formula & symmetry & theory & estimated E$_g$ [eV] \\
\hline
AgSc$_7$V$_7$O$_{28}$(ClO$_4$) & Fmm2, orthorhombic & ML-HSE06 hybrid DFT & 2.57 \\